{"formula": "TiCoSb(210)", "sg": "#62", "xc": "ML-RPBE", "energy of hydrogen adsorption with the revised Perdew–Burke–Ernzerhof (RPBE) functional [eV]": -0.79}
{"formula": "TiNi15Cu14H16(001)", "sg": "#75", "xc": "an ML model of the study of adsorption in HSE06 (starting from r2SCAN's structures)", "ΔE_ads(OH) at the HSE06 level [eV]": -0.37}